orthorhombic BaMg2O3 (Immm), at a temperature of 300 K
functional: ML-DFT (r2SCAN)
median free path (heat carriers): 21.6 nm

cubic NiZr(CN)6 (Fm-3m), at a temperature of 300 K
functional: ML-DFT (r2SCAN)
median free path (heat carriers): 11.6 nm

monoclinic ZnAl2TiO6 (C2/c), at a temperature of 300 K
functional: ML-DFT (r2SCAN)
median free path (heat carriers): 36 nm

monoclinic V2Zn2CO9 (P2_1/c), at a temperature of 300 K
functional: ML-DFT (r2SCAN)
median free path (heat carriers): 12.8 nm

monoclinic AgNaAl2O4 (P2_1/m), at a temperature of 300 K
functional: ML-DFT (r2SCAN)
median free path (heat carriers): 27.8 nm

hexagonal Sr3Ta6Si4O26 (P-62m), at a temperature of 300 K
functional: ML-DFT (r2SCAN)
median free path (heat carriers): 1.51 nm

Sb2OSe2 (Cmc21), at 300 K
functional: ML-DFT (r2SCAN)
median free path (heat carriers): 8.3 nm

Ga2SiS (I-42d), at 300 K
functional: ML-DFT (r2SCAN)
median free path (heat carriers): 161 nm

B (C2/m), at 300 K
functional: ML-DFT (r2SCAN)
median free path (heat carriers): 223 nm

wurtz-stannite Cu2CdSiSe4, at a temperature of 300 K
functional: ML-DFT (r2SCAN)
median free path (heat carriers): 131 nm

tetragonal MgAl2GeP4 (I-42m), at a temperature of 300 K
functional: ML-DFT (r2SCAN)
median free path (heat carriers): 240 nm

orthorhombic Tl6Co9MoF28 (Pnma), at a temperature of 300 K
functional: ML-r2SCAN+U
median free path (heat carriers): 3.8 nm